Estimated by a model fitted to DFT

According to ML-estimated r2SCAN+rVV10, CrB-type NiB(010)/tetragonal AgInSe₂(110) (remark: this method failed a lab check: work of separation) has a separation work of 1 J/m^2. According to ML-estimated r2SCAN+rVV10, C2/m NbTe2(20-1) on P63/mmc Hf3Al3C5(0001) has a separation work of 1.6 J/m^2. According to ML-estimated r2SCAN+rVV10, orthorhombic CaZrO₃(010)/B1 LiF(100) has a separation work of 1.1 J/m^2. According to ML-estimated r2SCAN+rVV10, Pm-3m CsPbCl3(110) on R-3c Al2O3(01-12) has a separation work of 0.6 J/m^2. According to ML-estimated r2SCAN+rVV10, TiSi₂(010) (Cmcm)/tetragonal Ti₂N(111) has a separation work of 3.9 J/m^2. According to ML-estimated r2SCAN+rVV10, orthorhombic Nb₂B₃(010)/cubic CaF₂(111) (remark: this method failed a lab check: work of separation) has a separation work of 0.9 J/m^2. At the ML-estimated r2SCAN+rVV10 level, tetragonal SrNb₄O₆(001)/triclinic Nb₂Se₉(010) (remark: this method failed a lab check: work of separation) shows a separation work of 1.4 J/m^2. At the ML-estimated r2SCAN+rVV10 level, fcc Cu(100)/cubic perovskite SrMnO₃(100) (remark: this method failed a lab check: work of separation) shows a separation work of 2.1 J/m^2. According to ML-estimated r2SCAN+rVV10, Cu3Au-type NbIr₃(100)/cubic TiN(100) has a separation work of 2.9 J/m^2. At the ML-estimated r2SCAN+rVV10 level, orthorhombic NiSi(001)/Fe2P-type Pd₂Si(101̄0) shows a separation work of 3.1 J/m^2. According to ML-estimated r2SCAN+rVV10, P63/mmc Er(0001) on P4/mmm MnPt(101) has a separation work of 3.3 J/m^2. According to ML-estimated r2SCAN+rVV10, R-3m CuAlO2(01-12) on P4/nmm LaCuOSe(102) has a separation work of 0.8 J/m^2. According to ML-estimated r2SCAN+rVV10, hexagonal VP(101̄0)/anti-ThCr2Si2-type La₂BiO₂(103) has a separation work of 1 J/m^2. According to ML-estimated r2SCAN+rVV10, orthorhombic Hf₃AlN(001)/α-Al(110) has a separation work of 2.7 J/m^2. At the ML-estimated r2SCAN+rVV10 level, La(001) on Sr-ended SrMoO3(001) (cubic perovskite structure) (remark: this method has passed no lab check, and failed one on pairs that react) shows an ideal work of separation (W_sep) of 1.3 J/m^2. At the ML-estimated r2SCAN+rVV10 level, Pm-3m MgPd(110) on R-3m Bi(01-12) shows a separation work of 1.4 J/m^2. At the ML-estimated r2SCAN+rVV10 level, cubic ZnSe(111)A/rhombohedral InSe(0001) shows a separation work of 0.3 J/m^2. According to ML-estimated r2SCAN+rVV10, orthorhombic Pt₂Ge₃(100)/Cu3Au-type VIr₃(110) has a separation work of 4.2 J/m^2. According to ML-estimated r2SCAN+rVV10, Al(001) on Ta-ended TaN(0001) (ε-TaN structure) (remark: this method has passed no lab check, and failed one on pairs that react) has an ideal work of separation (W_sep) of 4.4 J/m^2. According to ML-estimated r2SCAN+rVV10, orthorhombic Pd₂B(010)/trigonal SiO₂(101̄0) (remark: this method failed a lab check: work of separation) has a separation work of 2.1 J/m^2. At the ML-estimated r2SCAN+rVV10 level, Pnma PbBi2S4(001) on I-42d CuInSe2(110) shows a separation work of 0.5 J/m^2. According to ML-estimated r2SCAN+rVV10, orthorhombic BiInO₃(100)/monoclinic As₂S₃(010) has a separation work of 0.6 J/m^2. At the ML-estimated r2SCAN+rVV10 level, orthorhombic IrSi(010)/cubic SrTl(110) shows a separation work of 2.3 J/m^2. At the ML-estimated r2SCAN+rVV10 level, P-3m1 TiTe2(0001) on Pm-3m NbIr3(110) shows a separation work of 2.1 J/m^2.